{"formula": "TiRu(100) [Pm-3m] deposited on Ag3PO4(110) [P-43n]", "xc": "ML-r2SCAN+rVV10", "remark": "this method failed a lab check", "work per unit area to separate the interface into two free surfaces [J/m²]": 3.56}
{"formula": "LaCuOS(001) [P4/nmm] deposited on Ba2ZnN2(001) [I4/mmm]", "xc": "ML-r2SCAN+rVV10", "remark": "this method failed a lab check", "work per unit area to separate the interface into two free surfaces [J/m²]": 1.51}
{"formula": "Pm-3m LaPd3(111) on P6322 BaAl2O4(0001)", "xc": "ML-r2SCAN+rVV10", "remark": "this method failed a lab check", "work per unit area to separate the interface into two free surfaces [J/m²]": 1.80}
{"formula": "TaSb2(001) [C2/m] deposited on TaO2(100) [P4_2/mnm]", "xc": "ML-r2SCAN+rVV10", "remark": "this method failed a lab check", "work per unit area to separate the interface into two free surfaces [J/m²]": 1.93}